Rough figures, taken from calculations and perturbed at random

Q: What does approximate HSE06 give for Zr_Al–C_Al in corundum (Al₂O₃) (remark: C_Al–Zr_Al(0) has rearranged away from the named sites)?
A: The charge-state transition level (2+/0) referenced to the VBM is 4.36 eV.

Q: What does approximate HSE06 give for La_Hf–F_O in monoclinic ordered Hf₀.₅Zr₀.₅O₂ (Pc, No. 7) (ordered alloy structure) (remark: the host may rearrange around F_O–La_Hf(+2))?
A: The charge-state transition level (2+/+) referenced to the VBM is 0.75 eV.

Q: What does approximate HSE06 give for F on O's site next to F on O's site in HfSiO4 (I41/amd) (remark: F_O–F_O(0) has rearranged away from the named sites; the host may rearrange around F_O–F_O(0))?
A: The charge-state transition level (2+/0) referenced to the VBM is 4.44 eV.

Q: What does approximate HSE06 give for V_Si–V_O in tetragonal ZrSiO₄ (I4₁/amd, No. 141) (remark: v_O–v_Si(+2) can rearrange into a lower defect; the host may rearrange around v_O–v_Si(+2); the host may rearrange around v_O–v_Si(+1); v_O–v_Si can rearrange into a lower defect)?
A: The charge-state transition level (2+/+) referenced to the VBM is 0.9 eV.

Q: What does approximate HSE06 give for Al on Hf's site next to Y on Hf's site in HfO2 (Pca21)?
A: The charge-state transition level (0/2−) referenced to the VBM is 1.53 eV.

Task: estimate the approximate HSE06 result for Oᵢ–Hᵢ in monoclinic ZrO₂ (P2₁/c, No. 14).
Answer: charge-state transition level (2+/+) referenced to the VBM 0.62 eV

Task: estimate the approximate HSE06 result for B on Si's site next to C on Si's site in 4H-SiC (P63mc).
Answer: charge-state transition level (+/0) referenced to the VBM 0.25 eV